Rough figures, taken from calculations and perturbed at random

approximate r2SCAN run on TiO2 (space group I41/amd), -5 state of Y_Ti + V_Ti complex, anatase (remark: The guest and the vacancy have formal charges of one sign, so they may repel, and be kept together only by the definition) finished: migration enthalpy (along [0 1 0]) = 2.36 eV